Crystal, Symmetry, Functional, Remark, Highest phonon wavenumber at q = 0 (without LO–TO splitting) [cm-1]
C9H8O2S, P21, ML-DFT-r2SCAN, without LO-TO splitting, 3183